Neural-network predictions for known or invented materials (not calculations).

ML-r²SCAN gives TcSc₃C₄ (space group Immm) a bulk resistivity at room temperature of 37 μΩ-cm.
ML-r²SCAN predicts that an Au₅Sn/c-BN(110) Schottky junction has a specific interfacial energy of 3.4 J/m2.
ML-HSE06 on a learned potential's paths predicts that vacancy-mediated oxygen self-diffusion in Mg₄Sb₂O₉ (space group P3̄c1) (ion charge: -2, path: the easiest) has a barrier height for migration of 1.3 eV.
ML-r²SCAN+rVV10 predicts that cubic Ba₂MgWO₆(111)/trigonal Mg₄Nb₂O₉(0001) (remark: this method failed a lab check) has an interfacial work of separation of 2.4 J/m2.